Machine-learning estimates, not calculations

According to ML-r2SCAN+rVV10, rhombohedral LaCuO2(01-12)/orthorhombic Ba3P4(010) has a work of separation W_sep of 0.72 J/m².